* Co₃Cu deposited on a-SiO₂: ML-DFT (r2SCAN) (remark: a learned potential made the glass; this method failed a lab check) effective workfunction Φ_eff 4.11 eV
* V₆RuTl intermetallic (Pm3̄): ML-DFT (r2SCAN) heat of formation -0.03 eV per atom
* copper zinc tin oxide (Cu₂ZnSnO₄) (Pbcn), O vacancy diffusion, ion charge: 1, path: the easiest: ML-r2SCAN+rVV10 on a learned potential's paths migration energy ΔE_m 0.88 eV
* Mg(XeF₂)₂(AsF₆)₂ (Pbam): ML-r2SCAN+rVV10 hole effective mass m_p* 10.5 m0
* titanium niobium tin sulfide (Ti₂Nb₄SnS) (Pmmm): ML-r2SCAN+rVV10 heat of formation -0.45 eV per atom
* Li2CdSnTe4 (Pmn21), at 300 K: ML-r2SCAN+rVV10 isotope-pure lattice thermal conductivity (LTC) 2.52 W m-1 K-1
* sodium calcium indium bromide (Na₆CaIn₂Br₁₄) (P3̄1c): ML-r2SCAN+rVV10 hole effective mass m_p* 6.4 m0
* strontium zinc calcium fluoride (SrZnCa₂F₈) (C2/m): ML-DFT (r2SCAN) estimated energy band gap 6.18 eV
* VTa deposited on a-Al₂O₃, interfacial oxygen 4.5 nm⁻²: ML-DFT (r2SCAN) (remark: a learned potential made the glass; this method failed a lab check) effective workfunction Φ_eff 4.04 eV
* ReSiGe2PdRh3 (P2/c): ML-DFT (r2SCAN) ω_p 3.04 eV
* rubidium strontium niobium oxide (RbSr₂Nb₃O₁₀) (P3̄): ML-DFT (r2SCAN) CBM effective mass 0.68 m0
* C₄H₁₀Ge₂S (P2₁/c): ML-r2SCAN+rVV10 shear modulus μ 5.3 GPa